The numbers that follow are not calculations or measurements: all are machine-learned estimates of what the specified method would give. Some random noise has been added.

Note on TaB(111) covered first with C at a coverage of 0.20 ML and then with Ru(0001) (remark: this method has passed no lab check, and failed one on pairs that react): separation energy per unit area (after relaxation, impurity kept on the side that minimizes the energy) with ML-r2SCAN+rVV10 is about 5.0 J m⁻².
Question: For a layer of Ru(0001) on a substrate of Al$_2$SiO$_5$(001) with 1.4e15 atoms/cm² of N sandwiched between them (remark: not checked against measurements), what is the work of separation (relaxed separated slabs minus the joined interface, per unit area, with the impurity on its preferred side) in ML-DFT (r2SCAN)? Answer: about 0.5 J m⁻².
The segregation energy (negative when the best interface site is more stable than a site inside the semiconductor) that ML-DFT (r2SCAN) assigns to substitutional B on the Si site where Ag$_3$Sb (relaxed from COD 1510041) meets Si(111) (remark: an idealized interface) is -0.4 eV.
We consider TaC(001) covered first with 10.1 atoms of S per square nanometre and then with Sn(100) (remark: not checked against measurements), for which the ML-DFT (r2SCAN) interfacial work of separation (both surfaces relaxed, impurity retained by the one that binds it more strongly) is about 0.44 J m⁻².
Method: ML-r2SCAN+rVV10; property: film-substrate work of separation (including relaxation, with the impurity remaining on the surface where it is more stable); structure: a film of Al(001) on polar orthorhombic hafnia-type ZrO$_2$(100) with S at a coverage of 0.62 ML at the interface (remark: this method failed a lab check: a work of adhesion's change between two substrates); value: 0.8 J m⁻².
For Sc at an interstitial site at the buried interface of FeGe-covered Ge(100) (remark: an idealized interface), the ML-DFT (r2SCAN) energy of segregation (dopant at the optimal interface site minus dopant in the semiconductor) is -2.3 eV.
Result for the S_i defect where Hf$_3$Si$_2$ meets Si(111) (remark: an idealized interface), ML-DFT (r2SCAN) level, interface segregation energy (referenced to the dopant inside the semiconductor, negative if the best interface site attracts it): -2.17 eV.
